Machine-learning estimates, not calculations

* Pm-3m Fe4N(100) on Pnma NiSi(001): ML-estimated r2SCAN+rVV10 interfacial work of separation 4.12 J m⁻²
* Cr (110) in contact with ReB2 (11−20) (rhenium diboride type): ML-estimated r2SCAN+rVV10 (remark: this method has passed no lab check, and failed one on pairs that react) interfacial work of separation 4.88 J m⁻²
* Pm-3m LaPd3(100) on Im-3m K(100): ML-estimated r2SCAN+rVV10 interfacial work of separation 1.35 J m⁻²
* AlInN2 (100) [wurtzite (11-20)] on NaCl (110): ML-estimated r2SCAN+rVV10 interfacial work of separation 0.79 J m⁻²
* TaAs (103) on Na2PtO2 (011): ML-estimated r2SCAN+rVV10 (remark: this method failed a lab check: work of separation) interfacial work of separation 0.58 J m⁻²
* Ag(001) on NaF(001) (rock salt structure): ML-estimated r2SCAN+rVV10 (remark: this method failed a lab check: a work of adhesion's change between two substrates) interfacial work of separation 0.35 J m⁻²
* CdCN2 (01-12) on CaCN2 (01-12): ML-estimated r2SCAN+rVV10 interfacial work of separation 1.16 J m⁻²
* Cmcm YGe3(010) on Fd-3m ScNi2(100): ML-estimated r2SCAN+rVV10 interfacial work of separation 3.12 J m⁻²
* I4/mmm ZrAl3(101) on Pnma Ni2Si(001): ML-estimated r2SCAN+rVV10 interfacial work of separation 3.66 J m⁻²
* Tl (0001) in contact with BeO (11−20) (wurtzite type): ML-estimated r2SCAN+rVV10 (remark: this method failed a lab check: a work of adhesion's change between two substrates) interfacial work of separation 0.39 J m⁻²
* I4/m Nb4N5(001) on F-43m ThNiSn(110): ML-estimated r2SCAN+rVV10 (remark: this method failed a lab check: work of separation) interfacial work of separation 2.1 J m⁻²
* SiC (110) [F-43m] on B6P (10-11): ML-estimated r2SCAN+rVV10 interfacial work of separation 4.92 J m⁻²